Approximate values from a learned model for known or invented materials.

Ga(010) contact to 1L-WSi2N4 | ML-r2SCAN+rVV10 with HSE06 band edges (remark: this method failed a lab check) | electron barrier 1.4 eV
HfSiS contact to 1L-GeSe | ML-r2SCAN+rVV10 with HSE06 band edges (remark: this method failed a lab check) | electron barrier 1.4 eV
IrO2(110) contact to 1L-BiOCl | ML-r2SCAN+rVV10 with HSE06 band edges (remark: this method failed a lab check) | electron barrier 0.3 eV
monolayer MoSSe (Se side down) on Nb2CS2 | ML-r2SCAN+rVV10 with HSE06 band edges (remark: this method failed a lab check) | electron barrier 1.7 eV
Fe(110) contact to 1L-MoSi2N4 | ML-r2SCAN+rVV10 with HSE06 band edges (remark: this method failed a lab check) | electron barrier 0.3 eV
Pd(100) contact to 1L-PtSe2 | ML-r2SCAN+rVV10 with HSE06 band edges (remark: this method failed a lab check) | electron barrier 1.1 eV
1T-TaS2 contact to 1L-WSi2N4 | ML-r2SCAN+rVV10 with HSE06 band edges (remark: this method failed a lab check) | electron barrier 2.2 eV
monolayer GaTe on Co(0001) | ML-r2SCAN+rVV10 with HSE06 band edges (remark: this method failed a lab check) | electron barrier 0.6 eV
HfSiS contact to 1L-MoS2 | ML-r2SCAN+rVV10 with HSE06 band edges (remark: this method failed a lab check) | electron barrier 0.7 eV
monolayer TiS3 on Al(111) | ML-r2SCAN+rVV10 with HSE06 band edges (remark: this method failed a lab check) | electron barrier 0.2 eV
Ru(0001) contact to 1L-HfS2 | ML-r2SCAN+rVV10 with HSE06 band edges (remark: this method failed a lab check) | electron barrier 0.4 eV
CoSi2(110) contact to 1L-ZrSe2 | ML-r2SCAN+rVV10 with HSE06 band edges (remark: this method failed a lab check) | electron barrier 0.3 eV
monolayer HfS2 on PdTe2 | ML-r2SCAN+rVV10 with HSE06 band edges (remark: this method failed a lab check) | electron barrier 0.3 eV
monolayer TiS3 on AuIn2(111) | ML-r2SCAN+rVV10 with HSE06 band edges (remark: this method failed a lab check) | electron barrier 0.2 eV
Ti3C2Cl2 contact to 1L-BiOCl | ML-r2SCAN+rVV10 with HSE06 band edges (remark: this method failed a lab check) | electron barrier 0.0 eV
NbS2 contact to 1L-MoSSe (S side down) | ML-r2SCAN+rVV10 with HSE06 band edges (remark: this method failed a lab check) | electron barrier 1.5 eV